Wherever a method is named below, the value is a machine-learned estimate of what it would give, not a calculation or measurement. Some random noise has been added.

For the relaxed separation work of Na(110) deposited over H at 0.80 monolayer coverage on BaO(001) (remark: this method failed a lab check: a work of adhesion's change between two substrates), estimated r2SCAN+rVV10 yields 0.82 J m⁻².
With estimated r2SCAN+rVV10, the relaxed separation work for the interface between Ag(001) and Si-terminated V3Si(111) containing 0.43 ML of C (remark: this method has passed no lab check, and failed one on pairs that react) is 1.7 J m⁻².
Here the relaxed work of adhesion for an overlayer of Cu(001) on MoSi2(001) with 1/2 ML of Cl at the buried interface (remark: not checked against measurements) is given by estimated DFT-r2SCAN as about 0.2 J m⁻².
In the case of Co(0001) in contact with quartz-type SiO2(0001) across an interface containing H at a coverage of 0.62 ML (remark: not checked against measurements), the relaxed separation work from estimated DFT-r2SCAN is 0.0 J m⁻².
For a system consisting of a layer of Tl(0001) on a substrate of Pd2Si(0001) with 4.2 atoms of B per square nanometre sandwiched between them (remark: this method has passed no lab check, and failed one on pairs that react), the estimated r2SCAN+rVV10 relaxed adhesion energy (work per area to split the interface, minimized over which surface keeps the impurity) is about 1.46 J m⁻².
